Estimates for ideal, clean interfaces

formula & functional & remark & W_sep [J m-2] \\
\hline
TaSe3 (001) grown on Co2MnSi (110) & ML-r2SCAN+rVV10 & - & 1.38 \\
Fm-3m TbN(100) on Fd-3m Ca2Ta2O7(100) & ML-r2SCAN+rVV10 & - & 1.15 \\
HfRu (100) grown on Sn (110) & ML-r2SCAN+rVV10 & - & 3.51 \\
NbIr (100) grown on Bi2Al4O9 (010) & ML-r2SCAN+rVV10 & this method failed a lab check: work of separation & 2.95 \\
I4/mmm Pa(110) on P3121 AlPO4(0001) & ML-r2SCAN+rVV10 & this method failed a lab check: work of separation & 2.45 \\
LaRh (010) grown on TlAgTe (100) & ML-r2SCAN+rVV10 & this method failed a lab check: work of separation & 1.26 \\
B-ended aluminium diboride-type ScB2 (0001)–TiAl (101) interface & ML-r2SCAN+rVV10 & this method has passed no lab check, and failed one on pairs that react & 5.6 \\
AlP (110) grown on KMgH3 (110) & ML-r2SCAN+rVV10 & - & 1.36 \\
NiSb2 (101) grown on YSb (100) & ML-r2SCAN+rVV10 & - & 1.1 \\
Ti2O (0001) grown on BaZnF4 (110) & ML-r2SCAN+rVV10 & this method failed a lab check: work of separation & 2.35 \\
BeF2 (10-10) grown on BeSiN2 (010) & ML-r2SCAN+rVV10 & - & 2.3 \\
Hf2S (0001) grown on Sm (0001) & ML-r2SCAN+rVV10 & - & 3.16 \\
HfO2 (−111) (baddeleyite type)–La (111) interface & ML-r2SCAN+rVV10 & this method failed a lab check: a work of adhesion's change between two substrates & 1.6 \\
PrCd (111) grown on Co2MnSi (110) & ML-r2SCAN+rVV10 & - & 2.84 \\
Cmcm YGe(010) on Cmcm VB(010) & ML-r2SCAN+rVV10 & - & 3.12 \\
R-3m Ba3V2O8(0001) on P-3m1 CaMg2As2(0001) & ML-r2SCAN+rVV10 & - & 0.62 \\